Approximate values from a learned model for known or invented materials (not calculations).

[ML-r²SCAN] Cd2Si2SbP3 [C2]: static dielectric constant = 13.1
[ML-HSE06] Lu2WO6 [Aea2]: static dielectric constant = 17.4
[ML-r²SCAN+rVV10 and HSE06] C18H10Sr2CuO14 [P-1]: static dielectric constant = 5.05
[ML-r²SCAN] SnAg₂EuS₄ [I222, #23]: static dielectric constant = 14.1
[ML-r²SCAN] Sr2(SeO4)(TeO3) [P21]: static dielectric constant = 8.8
[ML-r²SCAN+U and HSE06] Zr₄Cr₂Ba₂O₁₃ [C2/m, #12]: static dielectric constant = 18.5
[ML-r²SCAN] C₅H₁₁NO [R3m, #160]: static dielectric constant = 3.62
[ML-r²SCANh] ScCuO₂ [P3m1, #156]: static dielectric constant = 15.0